Machine-learning estimates for real and hypothetical materials.

We ran ML-r²SCAN on K/F site exchange in potassium actinium fluoride KAc4F13 in I-4 (charge: 0) and found that its energy to exchange two nearby atoms is 3.59 eV.
We ran ML-r²SCAN on Zn/Ag site exchange in AgZn14Al intermetallic in Amm2 (charge: 0) and found that its energy to exchange two nearby atoms is -0.13 eV.
We ran ML-r²SCAN on Na/Pr site exchange in C2 F3 N4 Na1 Pr2 in C2/c (charge: 0) and found that its energy to exchange two nearby atoms is 1.77 eV.
When Mn/Y site exchange in yttrium manganese carbide YMnC2 in Amm2 (charge: 0) is calculated with ML-r²SCAN, the energy to exchange two nearby atoms is 4.64 eV.
We ran ML-r²SCAN on Ag/Ru site exchange in lanthanum ruthenium silver nitride La2RuAgN in P4/mmm (charge: 0) and found that its energy to exchange two nearby atoms is 2.43 eV.
We ran ML-r²SCAN on Sr/Ba site exchange in BaSr3Pd intermetallic in Pm-3m (charge: 0) and found that its energy to exchange two nearby atoms is 0.13 eV.
We ran ML-r²SCAN on Pd and Y on each other's sites in Y4PdPt3 in Pm (charge: 0) and found that its energy to exchange two nearby atoms is 3.12 eV.
When Mn and Ge on each other's sites in Mn4Ge7 in P-4c2 (charge: 0) is calculated with ML-r²SCAN, the energy to exchange two nearby atoms is 2.07 eV.
We ran ML-r²SCAN on Ge and Au on each other's sites in AuGe in Pnma (charge: 0) and found that its energy to exchange two nearby atoms is 0.84 eV.
When Hf/C site exchange in calcium lanthanum hafnium carbide Ca2La10Hf3C in P31m (charge: 0) is calculated with ML-r²SCAN, the energy to exchange two nearby atoms is 1.64 eV.
We ran ML-r²SCAN on Au/Ta site exchange in Ta10Ag3Au3 intermetallic in Fmm2 (charge: 0) and found that its energy to exchange two nearby atoms is 0.58 eV.
When Sr/Zn site exchange in SrZn2As2O7·H2O in Aea2 (charge: 0) is calculated with ML-r²SCAN, the energy to exchange two nearby atoms is 2.43 eV.
We ran ML-r²SCAN on Mo/Zr site exchange in Zr9Mo4Pd intermetallic in P63/mmc (charge: 0) and found that its energy to exchange two nearby atoms is 1.28 eV.
When Rb/F site exchange in rubidium silver fluoride Rb3AgF7 in P4/mbm (charge: 0) is calculated with ML-r²SCAN, the energy to exchange two nearby atoms is 2.44 eV.
When Au/Pd site exchange in LaPdAu3 intermetallic in I4mm (charge: 0) is calculated with ML-r²SCAN, the energy to exchange two nearby atoms is 0.08 eV.
When Bi and Rb on each other's sites in RbBiF4 in I41/a (charge: 0) is calculated with ML-r²SCAN, the energy to exchange two nearby atoms is 1.31 eV.
When Sc/Mo site exchange in Sc2Mo3O12 (scandium molybdate) in Pbcn (charge: 0) is calculated with ML-r²SCAN, the energy to exchange two nearby atoms is 5.09 eV.
When W/Se site exchange in zirconium tungsten selenide Zr2WSe7 in C2 (charge: 0) is calculated with ML-r2SCAN+rVV10, the energy to exchange two nearby atoms is 6.32 eV.
When P/Cr site exchange in Cr1 Mg1 O7 P2 in P-1 (charge: 0) is calculated with ML-r2SCAN+U, the energy to exchange two nearby atoms is 3.70 eV.
When Ba and Sr on each other's sites in BaSrTa2O7 in Immm (charge: 0) is calculated with ML-r²SCAN, the energy to exchange two nearby atoms is 0.38 eV.
When S/Cr site exchange in beryllium chromium sulfide Be15CrS16 in R3m (charge: 0) is calculated with ML-r2SCAN+rVV10, the energy to exchange two nearby atoms is 4.63 eV.
We ran ML-r2SCAN+rVV10 on Ga/La site exchange in lanthanum gallium selenide LaGaSe2 in Pm (charge: 0) and found that its energy to exchange two nearby atoms is 2.98 eV.
When K/Hf site exchange in potassium silver hafnium sulfide KAgHfS3 in P21/m (charge: 0) is calculated with ML-r²SCAN, the energy to exchange two nearby atoms is 2.81 eV.
When P/B site exchange in B1 P2 Rb3 in C2/c (charge: 0) is calculated with ML-r2SCAN+rVV10, the energy to exchange two nearby atoms is 1.80 eV.
When Ag and Sb on each other's sites in Ag2Sb4O11 in R-3c (charge: 0) is calculated with ML-r²SCAN, the energy to exchange two nearby atoms is 3.98 eV.
When K/W site exchange in Co3 Cu3 K2 S8 W2 in P21 (charge: 0) is calculated with ML-r2SCAN+rVV10, the energy to exchange two nearby atoms is 4.63 eV.
When Ca/Hf site exchange in calcium zinc hafnium oxide CaZnHf2O6 in R-3 (charge: 0) is calculated with ML-r²SCAN, the energy to exchange two nearby atoms is 1.58 eV.
When In/Hg site exchange in Ba3In2Hg2 intermetallic in Immm (charge: 0) is calculated with ML-r²SCAN, the energy to exchange two nearby atoms is 0.06 eV.
When S/Sb site exchange in S1 Sb7 Zn8 in F-43m (charge: 0) is calculated with ML-r²SCAN, the energy to exchange two nearby atoms is 0.07 eV.
We ran ML-r²SCAN on Np/N site exchange in Ba2 N2 Np1 O2 in P-1 (charge: 0) and found that its energy to exchange two nearby atoms is 7.40 eV.
When Ti/Al site exchange in TiAl3 (titanium trialuminide) in P4/m (charge: 0) is calculated with ML-r²SCAN, the energy to exchange two nearby atoms is 1.83 eV.
We ran ML-r²SCAN on Au and Zn on each other's sites in Sc6AuZn5 in Cmmm (charge: 0) and found that its energy to exchange two nearby atoms is 0.00 eV.